Q: What does ML-r2SCAN give for amorphous SiO2/HfO2 with an oxide layer of 75% Y and 25% In (remark: a learned potential made the glass; this method failed a lab check; the HfO2 is largely crystalline)?
A: The threshold voltage shift ΔV<sub>th</sub> is -0.33 V.

Task: estimate the ML-r2SCAN result for HoSiGe<sub>4</sub> in P6/mmm, hexagonal.
Answer: electron-phonon resistivity at 300 K 24 μΩ-cm